Surrogate-model predictions

When a defect pair of substitutional Ag and substitutional Ga in Si is calculated with ML-predicted HSE06 hybrid DFT, the E_bind for Ag_{Si}[+] + Ga_{Si}[-] ⇌ (Ag_{Si}–Ga_{Si})[0] (energy cost of separating the pair) is 1.16 eV.
We ran surrogate HSE06 hybrid DFT on a defect pair of Hf-site Si and an interstitial vanadium atom in o-HfO₂ (Pca2₁, #29) and found that its E_bind for Fermi level in the middle of the gap (energy cost of separating the pair) is 1.27 eV.
We ran ML-estimated HSE06 hybrid DFT on a defect pair of Si-site P and Si-site Sc in β-Si₃N₄ (P6₃/m, #176) and found that its E_bind for P_{Si}[+] + Sc_{Si}[0] ⇌ (P_{Si}–Sc_{Si})[+] (energy cost of separating the pair) is 0.49 eV.
We ran ML-HSE06 hybrid DFT on a defect pair of Ga-site Nb and an interstitial N atom in monoclinic Ga₂O₃ and found that its E_bind for neutral pair from neutral constituents (energy cost of separating the pair) is 1.91 eV.
We ran ML-estimated HSE06 hybrid DFT on Cu migration by the interstitial mechanism in SiO2 (P3221) (α-quartz, charge +2) and found that its migration barrier is 0.14 eV.
When a defect pair of substitutional N and substitutional Si in cubic diamond (C) is calculated with estimated HSE06 hybrid DFT, the E_bind for neutral pair from neutral constituents (energy cost of separating the pair) is 1 eV.
We ran ML-estimated HSE06 hybrid DFT on a vacancy of C next to interstitial Cu in 4H-SiC (P63mc) (remark: shallow levels aren't counted) and found that its (2+/+) charge transition level above the VBM is 0.92 eV.
We ran estimated HSE06 hybrid DFT on a defect pair of Ga-site Ba and Ga-site Sc in GaN and found that its E_bind for Ba_{Ga}[+] + Sc_{Ga}[0] ⇌ (Ba_{Ga}–Sc_{Ga})[+] (energy cost of separating the pair) is 0.18 eV.